At the ML-r²SCAN+rVV10 level, the Td-WTe₂/monolayer Sb₂Te₃ contact shows an unrelaxed interfacial cleavage energy of 0.26 J/m2.
At the ML-r²SCAN+rVV10 level, the In(101)/monolayer TiS₃ contact shows an unrelaxed interfacial cleavage energy of 0.51 J/m2.
According to ML-r²SCAN+rVV10, monolayer GaSe on Ru(10-10) has an unrelaxed interfacial cleavage energy of 1.25 J/m2.
At the ML-r²SCAN+rVV10 level, monolayer PtSe2 on NbS2 shows an unrelaxed interfacial cleavage energy of 0.32 J/m2.